Task: estimate the ML-r2SCAN meta-GGA result for AlRhSr in No. 129.
Answer: shear modulus 25.6 GPa

Task: estimate the ML-r2SCAN+rVV10 with HSE06 band edges result for a film of cubic ZnS (100) on BaSnF6 (11-20).
Answer: valence offset (film less substrate) 5.43 eV

Task: estimate the ML-HSE06 + SOC result for AlAs0.5625Sb0.4375/GaSb on Al0.875Ga0.125Sb(110) (remark: this method failed a lab check).
Answer: hole barrier from the first layer into the second -0.61 eV

Task: estimate the ML-r2SCAN with HSE06 band edges result for Ce substituting for Pb in PbSn(PO4)2 in P21/c, monoclinic (optimal growth conditions for forming the defect) (remark: further charges may be stable).
Answer: formation energy with Fermi level in mid gap 0.74 eV

Task: estimate the ML-r2SCAN meta-GGA result for VAu2 deposited on Ga2AsP (110).
Answer: interface energy 0.81 J/m²

Task: estimate the ML-r2SCAN+rVV10 result for amorphous PbO-Ta2O5 (32.5 mol% Ta2O5, balance PbO) (remark: a learned potential made the glass).
Answer: formation energy -2.41 eV/atom

Q: What does ML-r2SCAN+rVV10 with HSE06 band edges give for the CoSi2 (110)/1L WSe2 contact (remark: this method failed a lab check)?
A: The electron barrier is 0.86 eV.

Q: What does ML-r2SCAN with HSE06 band edges give for a K atom occupying a Ba lattice site (KBa) in BaCO3 in No. 59 (remark: further charges may be stable)?
A: The transition level above valence band (0/-1) is 1.24 eV.